# A fitted model's guesses (not first-principles results)

[ML-DFT (r2SCAN)] V6Cu8Be15 [Cmcm] (remark: probably metallic, and in good metals electrons carry most of the heat): amorphous limit of the lattice thermal conductivity = 1.97 W/m-K
[ML-DFT (r2SCAN)] Cu5Bi [Cmmm] (remark: probably metallic, and in good metals electrons carry most of the heat): amorphous limit of the lattice thermal conductivity = 0.703 W/m-K
[ML-DFT (r2SCAN)] TiTaGe [P-62m] (remark: probably metallic, and in good metals electrons carry most of the heat): amorphous limit of the lattice thermal conductivity = 0.97 W/m-K
[ML-DFT (r2SCAN)] Zr6Ga5Ni6Sn3TeP [P-1] (remark: probably metallic, and in good metals electrons carry most of the heat): amorphous limit of the lattice thermal conductivity = 0.92 W/m-K
[ML-DFT (r2SCAN)] Ta3Si4Ni3O [P63mc] (remark: probably metallic, and in good metals electrons carry most of the heat): amorphous limit of the lattice thermal conductivity = 1.27 W/m-K
[ML-DFT (r2SCAN)] GdSc3Ta8O24F4 [C222]: amorphous limit of the lattice thermal conductivity = 1.39 W/m-K
[ML-DFT (r2SCAN)] Mg2CuRh3O8 [Cm] (remark: probably metallic, and in good metals electrons carry most of the heat): amorphous limit of the lattice thermal conductivity = 1.31 W/m-K
[ML-r2SCAN+rVV10] SrYCuSe3 [Cmcm]: amorphous limit of the lattice thermal conductivity = 0.532 W/m-K
[ML-DFT (r2SCAN)] NiInNbTe3 [Cmcm] (remark: probably metallic, and in good metals electrons carry most of the heat): amorphous limit of the lattice thermal conductivity = 0.385 W/m-K
[ML-DFT (r2SCAN)] Ta4Fe4Pt [P-3] (remark: probably metallic, and in good metals electrons carry most of the heat): amorphous limit of the lattice thermal conductivity = 0.84 W/m-K
[ML-DFT (r2SCAN)] Sr2HoMgGa4Pt6 [R-3m] (remark: probably metallic, and in good metals electrons carry most of the heat): amorphous limit of the lattice thermal conductivity = 0.557 W/m-K
[ML-r2SCAN+rVV10] Ag2ScGaS4 [I-4]: amorphous limit of the lattice thermal conductivity = 0.542 W/m-K
[ML-DFT (r2SCAN)] LaMgB3O7 [Cmme]: amorphous limit of the lattice thermal conductivity = 2.41 W/m-K
[ML-DFT (r2SCAN)] W4PdZn2Ga [R-3m] (remark: probably metallic, and in good metals electrons carry most of the heat): amorphous limit of the lattice thermal conductivity = 0.87 W/m-K
[ML-r2SCAN+U] CaTa2O(PO4)2 [Pnma]: amorphous limit of the lattice thermal conductivity = 1.13 W/m-K
[ML-r2SCAN+U] Sr4CoTaO8 [Cmmm]: amorphous limit of the lattice thermal conductivity = 1.34 W/m-K
[ML-r2SCAN+rVV10] SiPSe3 [C2/m]: amorphous limit of the lattice thermal conductivity = 0.436 W/m-K
[ML-r2SCAN+rVV10] Sc10VNiTe10Ir2 [Pmmm] (remark: probably metallic, and in good metals electrons carry most of the heat): amorphous limit of the lattice thermal conductivity = 0.633 W/m-K
[ML-DFT (r2SCAN)] PtAlTaO6 [P42nm]: amorphous limit of the lattice thermal conductivity = 1.62 W/m-K
[ML-r2SCAN+rVV10] Pb2Cu2ThS5 [P-3c1]: amorphous limit of the lattice thermal conductivity = 0.521 W/m-K
[ML-DFT (r2SCAN)] zirconium carbide [Fm-3m] (remark: probably metallic, and in good metals electrons carry most of the heat): amorphous limit of the lattice thermal conductivity = 1.87 W/m-K
[ML-DFT (r2SCAN)] WCo3Si2 [P4/mmm] (remark: probably metallic, and in good metals electrons carry most of the heat): amorphous limit of the lattice thermal conductivity = 1.60 W/m-K
[ML-DFT (r2SCAN)] La2Pd4GeP3 [P-4m2] (remark: probably metallic, and in good metals electrons carry most of the heat): amorphous limit of the lattice thermal conductivity = 0.771 W/m-K
[ML-DFT (r2SCAN)] Sc3In5O12 [Ia-3d]: amorphous limit of the lattice thermal conductivity = 1.19 W/m-K